Throughout this document, values are a machine-learned model's estimates of what the named functional would produce, not calculations or measurements. Some random noise has been added.

Evaluating the segregation energy (final minus initial energy as the dopant leaves the semiconductor interior for the best interface site) for amorphous La2O3 on Ge(001) with an interstitial Mo atom at the interface (remark: an idealized interface; a learned potential made the glass) with ML-predicted r2SCAN gives -1.3 eV.
For θ-Al2O3 containing N at an interstitial site and the Cl_i defect as nearest neighbours (remark: all defects neutral), the ML-predicted HSE06 defect-defect binding energy is 1.56 eV.
For Sb substituting for Si located at the Si(001)/CuAl boundary (remark: an idealized interface), the segregation energy (final minus initial energy as the dopant leaves the semiconductor interior for the best interface site) expected from ML-predicted r2SCAN is -1.3 eV.
If you need the relaxed separation work for the Li(110)-on-TaN-ended Ta2N(-12-11) (ε-Fe2N structure) interface carrying O at 3.9 atoms per nm² (remark: not checked against measurements), ML-predicted r2SCAN gives 2.2 J/m².
ML-predicted HSE06 interstitial-to-cluster binding energy for the Hf interstitial bound to the vacancy-centred P2V cluster in germanium (remark: all defects neutral): 3.5 eV.
ML-predicted r2SCAN segregation energy (energy change on moving the dopant from inside the semiconductor to its most stable interface site) for the TiNi2Ga (relaxed from COD 1522461)/Si(001) heterointerface hosting Ni at an interstitial site (remark: an idealized interface): about -1.1 eV.
If you need the binding energy (drop in energy from two distant neutral defects to one neutral pair) for Cl on the N sublattice immediately neighbouring an extra Co atom between lattice sites in GaN, ML-predicted HSE06 gives about 1.3 eV.
The ML-predicted HSE06 result for the defect-defect binding energy of a defect pair in bixbyite Y2O3 with one vanadium atom in an interstitial position next to a single Ru atom replacing Y (remark: all defects neutral) is about 3.9 eV.
Based on ML-predicted r2SCAN, the segregation energy (negative when the best interface site is more stable than a site inside the semiconductor) for an interface between Er5Si3 and Si(111) containing the Mn_i defect (remark: an idealized interface) is estimated at about -2.1 eV.
For a substitutional Sb atom where V3Ge (relaxed from COD 1538974) meets Si(111) (remark: an idealized interface), the segregation energy (dopant energy at the best interface site minus that inside the semiconductor) expected from ML-predicted r2SCAN is about -0.14 eV.
As for Bi(0001) in contact with TiSi(210) (FeB structure) across an interface containing O at a coverage of 1/2 ML (remark: not checked against measurements), the work of separation (relaxed separated slabs minus the joined interface, per unit area, with the impurity on its preferred side) with ML-predicted r2SCAN comes out at about 0.45 J/m2.
If ML-predicted r2SCAN+rVV10 is used for an overlayer of CuZn(110) on wurtzite-type GaN(10-10) with Cl at 0.56 monolayer coverage at the buried interface (remark: this method failed its lab check), the resulting relaxed separation work is 0.44 J/m².
With ML-predicted HSE06, the pairing energy (isolated neutral defects minus neutral pair, positive if bound) for the nearest-neighbour pair of Si on the Te sublattice and Pt occupying one Zn site in zinc-blende ZnTe is 2.1 eV.
Evaluating the relaxed separation work (lower of the values for leaving the impurity on the film or on the substrate) for Cu(001) on HfSiO4(101) (zircon structure) with 6.0 O atoms per square nanometre where the two meet (remark: not checked against measurements) with ML-predicted r2SCAN gives 0.67 J/m².
If you need the binding energy (drop in energy from two distant neutral defects to one neutral pair) for a single F adatom directly beside an extra W atom on the monolayer in monolayer MoSe2, ML-predicted HSE06 gives 2.5 eV.
With ML-predicted r2SCAN+rVV10, the relaxed separation energy per unit area for NiAl(110) on Mo2C(111) (ζ-Fe2N structure) with an amount of O equivalent to 1/4 ML between them (remark: this method has passed no lab check, and failed one on pairs that react) is 1.98 J/m2.
The relaxed work of adhesion that ML-predicted r2SCAN assigns to Pd(001) deposited over 12.4 atoms of S per square nanometre on cubic perovskite-type SrMoO3(110) (remark: not checked against measurements) is 1.7 J/m2.
